Estimated by a model fitted to DFT

LaRh2(111) [Fd-3m] on Mo(100) [Im-3m] by ML-r²SCAN+rVV10 -> work of separation 3.56 J/m²
Na2O(110) [Fm-3m] on AgCuS(010) [Cmcm] by ML-r²SCAN+rVV10 -> work of separation 0.62 J/m²
Co2Si(100) [Pnma] on Si(110) [Fd-3m] by ML-r²SCAN+rVV10 (remark: this method failed a lab check: work of separation) -> work of separation 4.41 J/m²
Pm(0001) [P6_3/mmc] on TaB(111) [Cmcm] by ML-r²SCAN+rVV10 -> work of separation 3.17 J/m²
Fddd Sc2S3(001) on R-3c NdAlO3(11-20) by ML-r²SCAN+rVV10 -> work of separation 1.03 J/m²
InAs(100) [F-43m] on KBiS2(10-14) [R-3m] by ML-r²SCAN+rVV10 -> work of separation 0.68 J/m²
Sc5Ge3(10-10) [P6_3/mcm] on ZrPtGe(100) [Pnma] by ML-r²SCAN+rVV10 -> work of separation 3.11 J/m²
P-62m CaAgP(10-10) on P4/nbm BaAl2Te4(100) by ML-r²SCAN+rVV10 -> work of separation 0.56 J/m²
Pb(111)/LiAlO2(100) by ML-r²SCAN+rVV10 (remark: this method failed a lab check: a work of adhesion's change between two substrates) -> work of separation 0.35 J/m²
CaZrO3(010) [Pnma] on CsPbBr3(110) [Pm-3m] by ML-r²SCAN+rVV10 -> work of separation 0.62 J/m²
CoSi2(110) [Fm-3m] on Zr2Se(110) [Pnnm] by ML-r²SCAN+rVV10 -> work of separation 3.57 J/m²
Ti3InN(110) [Pm-3m] on TbZn(110) [Pm-3m] by ML-r²SCAN+rVV10 -> work of separation 3.1 J/m²
TiRu(110) [Pm-3m] on ZnAl2Se4(001) [I-4] by ML-r²SCAN+rVV10 (remark: this method failed a lab check: work of separation) -> work of separation 2.06 J/m²
ThTe(111) [Pm-3m] on IrGe4(0001) [P3_121] by ML-r²SCAN+rVV10 -> work of separation 3.16 J/m²
TiRe(110) [Pm-3m] on Rh(110) [Fm-3m] by ML-r²SCAN+rVV10 -> work of separation 5.41 J/m²
ScSb(100) [Fm-3m] on Bi(01-12) [R-3m] by ML-r²SCAN+rVV10 -> work of separation 0.55 J/m²
Pt2Si(101) [I4/mmm] on SrO2(001) [I4/mmm] by ML-r²SCAN+rVV10 (remark: this method failed a lab check: work of separation) -> work of separation 0.74 J/m²
ZrN(100) [Fm-3m] on NaN3(11-20) [R-3m] by ML-r²SCAN+rVV10 (remark: this method failed a lab check: work of separation) -> work of separation 0.93 J/m²
Hf5Si3(10-11) [P6_3/mcm] on DyCl3(010) [Cmcm] by ML-r²SCAN+rVV10 (remark: this method failed a lab check: work of separation) -> work of separation 1.29 J/m²
Co2FeAl(100) [Fm-3m] on InAs(100) [F-43m] by ML-r²SCAN+rVV10 (remark: this method failed a lab check: work of separation) -> work of separation 2.95 J/m²
Ti3AlC(111) [Pm-3m] on Co2AlSi2(0001) [P-3m1] by ML-r²SCAN+rVV10 -> work of separation 3.9 J/m²
Co2MnSn(110) [Fm-3m] on PtGe2(101) [Pnnm] by ML-r²SCAN+rVV10 -> work of separation 2.81 J/m²
Pm-3m YbHg(110) on Pnma NiSi(001) by ML-r²SCAN+rVV10 -> work of separation 2.36 J/m²
Cr(110)/MgAl2O4(001) by ML-r²SCAN+rVV10 (remark: this method failed a lab check: a work of adhesion's change between two substrates) -> work of separation 1.31 J/m²